Surrogate-model predictions

ML-estimated HSE06 predicts that a Mn dopant on an Al site next to a P dopant on an O site in alpha-Al$_2$O$_3$ has a binding energy E$_b$ (isolated defects minus complex) for (Mn$_{Al}$–P$_{O}$)$^{0}$ formed from Mn$_{Al}^{0}$ + P$_{O}^{0}$ of 1.57 eV.
ML-predicted HSE06 gives Sc on Si's site next to interstitial Fe in diamond cubic Si (Fd-3m) a binding energy E$_b$ (isolated defects minus complex) for (Sc$_{Si}$–Fe$_{i}$)$^{+}$ formed from Sc$_{Si}^{0}$ + Fe$_{i}^{+}$ of 0.93 eV.
estimated HSE06 gives a Cl dopant on a Si site next to a Zn dopant on a C site in 4H-CSi a binding energy E$_b$ (isolated defects minus complex) for Fermi energy at mid-gap of 3.68 eV.
surrogate HSE06 predicts that a Lu dopant on a Hf site next to a Na dopant on a Hf site in monoclinic HfO$_2$ (P2$_1$/c) has a binding energy E$_b$ (isolated defects minus complex) for neutral defects of 0.88 eV.
ML-predicted HSE06 predicts that a Mg dopant on a Zr site next to a Se dopant on an O site in monoclinic O$_2$Zr (P2$_1$/c) has a binding energy E$_b$ (isolated defects minus complex) for (Mg$_{Zr}$–Se$_{O}$)$^{2-}$ formed from Mg$_{Zr}^{2-}$ + Se$_{O}^{0}$ of 0.72 eV.
estimated HSE06 gives As on Ga's site next to P on Ga's site in wurtzite GaN (P63mc) a binding energy E$_b$ (isolated defects minus complex) for (As$_{Ga}$–P$_{Ga}$)$^{0}$ formed from As$_{Ga}^{0}$ + P$_{Ga}^{0}$ of 0.83 eV.